KTaO3/K0.5Na0.5Ta0.25Nb0.75O3 heterostructure, (001) orientation, at the in-plane lattice constant of Ba0.5Pb0.5Hf0.25Sn0.75O3
functional: an ML model of a dielectric-dependent hybrid+SOC
remark: this method failed a lab check
hole barrier from the first layer into the second: -0.14 eV

β-Al1.5Ga0.5O3/β-AlIn0.25Ga0.75O3 heterostructure, (010) orientation, at the in-plane lattice constant of β-Al1.25Ga0.75O3
functional: an ML model of a dielectric-dependent hybrid+SOC
remark: this method failed a lab check
hole barrier from the first layer into the second: -0.09 eV

CaHfO3/NaSbO3 on CaTiO3(001)
functional: an ML model of a dielectric-dependent hybrid+SOC
remark: this method failed a lab check
hole barrier from the first layer into the second: 0.78 eV

β-Al0.75Ga1.25O3/β-Al1.25Ga0.75O3 heterostructure, (010) orientation, at the in-plane lattice constant of β-Al0.25Ga1.75O3
functional: an ML model of a dielectric-dependent hybrid+SOC
remark: this method failed a lab check
hole barrier from the first layer into the second: 0.09 eV

β-Al1.25Ga0.75O3/β-Al1.5Ga0.5O3 heterostructure, (001) orientation, at the in-plane lattice constant of β-Al0.75Ga1.25O3
functional: an ML model of a dielectric-dependent hybrid+SOC
remark: this method failed a lab check
hole barrier from the first layer into the second: 0.09 eV

LaScO3/SrTi0.75Ge0.25O3 heterostructure, (001) orientation, at the in-plane lattice constant of Ba0.5Pb0.5TiO3
functional: an ML model of a dielectric-dependent hybrid+SOC
remark: this method failed a lab check
hole barrier from the first layer into the second: -0.21 eV

β-In0.25Ga1.75O3/β-Al1.5In0.5O3 on β-In0.25Ga1.75O3(010)
functional: an ML model of a dielectric-dependent hybrid+SOC
remark: this method failed a lab check
hole barrier from the first layer into the second: 0.19 eV

BaZrO3/SrZr0.25Ti0.75O3 heterostructure, (001) orientation, at the in-plane lattice constant of BaSnO3
functional: an ML model of a dielectric-dependent hybrid+SOC
remark: this method failed a lab check
hole barrier from the first layer into the second: -0.50 eV

PbTiO3/Ba0.5Sr0.5HfO3 heterostructure, (001) orientation, at the in-plane lattice constant of NdScO3
functional: an ML model of a dielectric-dependent hybrid+SOC
remark: this method failed a lab check
hole barrier from the first layer into the second: 1.52 eV

CaSnO3/Ba0.5Pb0.5Zr0.5Ge0.5O3 heterostructure, (001) orientation, at the in-plane lattice constant of Ba0.5Pb0.5Zr0.5Ge0.5O3
functional: an ML model of a dielectric-dependent hybrid+SOC
remark: this method failed a lab check
hole barrier from the first layer into the second: -1.16 eV

NaTa0.25Nb0.75O3/SrTiO3 heterostructure, (001) orientation, at the in-plane lattice constant of SrTiO3
functional: an ML model of a dielectric-dependent hybrid+SOC
remark: this method failed a lab check
hole barrier from the first layer into the second: -0.39 eV

SrHfO3/PbHf0.5Sn0.5O3 heterostructure, (001) orientation, at the in-plane lattice constant of Sr0.5Ca0.5HfO3
functional: an ML model of a dielectric-dependent hybrid+SOC
remark: this method failed a lab check
hole barrier from the first layer into the second: -1.07 eV

PbZrO3/Ca0.5Pb0.5Hf0.5Ge0.5O3 heterostructure, (001) orientation, at the in-plane lattice constant of NaTa0.25Sb0.75O3
functional: an ML model of a dielectric-dependent hybrid+SOC
remark: this method failed a lab check
hole barrier from the first layer into the second: -0.14 eV

Ba0.5Ca0.5Sn0.5Ti0.5O3/BiGaO3 heterostructure, (001) orientation, at the in-plane lattice constant of SrTiO3
functional: an ML model of a dielectric-dependent hybrid+SOC
remark: this method failed a lab check
hole barrier from the first layer into the second: -1.39 eV

β-AlGaO3/β-Al0.75Ga1.25O3 heterostructure, (001) orientation, at the in-plane lattice constant of β-Al0.5In0.25Ga1.25O3
functional: an ML model of a dielectric-dependent hybrid+SOC
remark: this method failed a lab check
hole barrier from the first layer into the second: -0.05 eV

β-In0.5Ga1.5O3/β-In0.25Ga1.75O3 heterostructure, (010) orientation, at the in-plane lattice constant of β-Al1.25In0.25Ga0.5O3
functional: an ML model of a dielectric-dependent hybrid+SOC
remark: this method failed a lab check
hole barrier from the first layer into the second: 0.09 eV

β-Al1.25In0.5Ga0.25O3/β-Al0.75Ga1.25O3 heterostructure, (001) orientation, at the in-plane lattice constant of β-Al1.5Ga0.5O3
functional: an ML model of a dielectric-dependent hybrid+SOC
remark: this method failed a lab check
hole barrier from the first layer into the second: 0.10 eV

β-Al0.5Ga1.5O3/β-Al1.25Ga0.75O3 heterostructure, (010) orientation, at the in-plane lattice constant of β-Al0.75Ga1.25O3
functional: an ML model of a dielectric-dependent hybrid+SOC
remark: this method failed a lab check
hole barrier from the first layer into the second: 0.14 eV

K0.5Na0.5TaO3/Ca0.5Pb0.5Hf0.75Ti0.25O3 on YGa0.25Lu0.75O3(001)
functional: an ML model of a dielectric-dependent hybrid+SOC
remark: this method failed a lab check
hole barrier from the first layer into the second: -1.23 eV

Sr0.5Ca0.5Zr0.5Ti0.5O3/BiGa0.5Lu0.5O3 heterostructure, (001) orientation, at the in-plane lattice constant of GdScO3
functional: an ML model of a dielectric-dependent hybrid+SOC
remark: this method failed a lab check
hole barrier from the first layer into the second: -1.17 eV

β-Al1.5In0.25Ga0.25O3/β-Al0.5In0.25Ga1.25O3 heterostructure, (010) orientation, at the in-plane lattice constant of β-Ga2O3
functional: an ML model of a dielectric-dependent hybrid+SOC
remark: this method failed a lab check
hole barrier from the first layer into the second: -0.29 eV

K0.5Ag0.5Nb0.75Sb0.25O3/LaScO3 heterostructure, (001) orientation, at the in-plane lattice constant of SrTiO3
functional: an ML model of a dielectric-dependent hybrid+SOC
remark: this method failed a lab check
hole barrier from the first layer into the second: 0.12 eV

β-In0.25Ga1.75O3/β-Al1.25Ga0.75O3 on β-Ga2O3(001)
functional: an ML model of a dielectric-dependent hybrid+SOC
remark: this method failed a lab check
hole barrier from the first layer into the second: 0.19 eV

Sr0.5Pb0.5HfO3/BaZrO3 on BaHf0.75Ge0.25O3(001)
functional: an ML model of a dielectric-dependent hybrid+SOC
remark: this method failed a lab check
hole barrier from the first layer into the second: 1.03 eV